Surrogate-model predictions

- rutile (titanium dioxide), complex formed by a vanadium interstitial and a vanadium interstitial: estimated HSE06 (remark: shallow levels aren't counted) transition level above valence band (+3/+2) 2.39 eV
- β-Ga2O3 (space group C2/m), nearest-neighbour pair of F substituting for O and the As_O substitutional defect: ML-HSE06 fixed-charge binding energy for As_O(+1) + F_O(+1) → As_O–F_O(+2) -0.09 eV